A fitted model's guesses for known or invented materials (not simulated directly).

ML-DFT-r2SCAN gives Co5Ag4Ir4Ru (Pmmm) a plasma frequency ω_p of 4.3 eV.
ML-DFT-HSE06 gives As on Se's site in Sb4(P2Se6)3 (P21/c) (remark: further charges may be stable) a transition level ε(0/-1) measured from the VBM of 0.6 eV.
ML-DFT-r2SCAN gives HfAsTe (Immm) a predicted VBM–CBM gap of 0.0 eV.
ML-r2SCAN+rVV10 gives C10H12Sc4OS (P-1) an electron effective mass m* of 5 m_e.